Approximate values from a learned model for real and hypothetical materials

| Crystal | Space group | Method | T$_{lum}$ (film thickness 10 nm) [%] |
|---|---|---|---|
| Sr$_{4}$OPt | P4/mmm | ML-r2SCAN | 54 |
| VHfMo$_{2}$ | P$\bar{3}$m1 | ML-r2SCAN | 17 |
| CaAu$_{6}$Ga$_{4}$ | P$\bar{6}$m2 | ML-r2SCAN | 26 |
| La$_{2}$SrPt$_{4}$Ga$_{3}$ | P$\bar{4}$m2 | ML-r2SCAN | 38 |
| La$_{14}$FeSiB$_{3}$Te$_{6}$ | Fmmm | ML-r2SCAN+rVV10 | 42 |
| Ta$_{5}$Nb$_{6}$VBi$_{6}$Mo$_{6}$ | Immm | ML-r2SCAN | 17 |
| ZrMnGa$_{2}$ | P4/mmm | ML-r2SCAN | 24 |
| FeCoBrCu | I$\bar{4}$m2 | ML-r2SCAN | 29 |
| Co3Cu | P3m1 | ML-r2SCAN | 20 |
| PdHf$_{3}$Se$_{6}$ | R$\bar{3}$m | ML-r2SCAN | 46 |
| MgIrGe | R3m | ML-r2SCAN | 29 |
| Ca2ZrNi2Sn5Pt2 | P-6m2 | ML-r2SCAN | 25 |
| TiPd$_{6}$Te | P4/mmm | ML-r2SCAN | 15 |
| YMgP | P6$_{3}$/mmc | ML-r2SCAN | 40 |
| ScRh2In | Fm-3m | ML-r2SCAN | 34 |
| Mg$_{6}$GaAl | P4/mmm | ML-r2SCAN | 18 |